a NbS/Ge (100) Schottky junction was studied in ML-r2SCAN with HSE06 band edges (remark: this method failed a lab check), where its hole barrier equals 0.11 eV.
Within ML-r2SCAN with HSE06 band edges, a Pd2B/BAs (110) Schottky junction (remark: this method failed a lab check) is found to have a hole barrier of 0.36 eV.
TaIr3 on ZnTe(110) was studied in ML-r2SCAN with HSE06 band edges (remark: this method failed a lab check), where its hole barrier equals 0.91 eV.
an YAg/O-terminated diamond (110) Schottky junction was studied in ML-r2SCAN with HSE06 band edges (remark: this method failed a lab check), where its hole barrier equals 1.69 eV.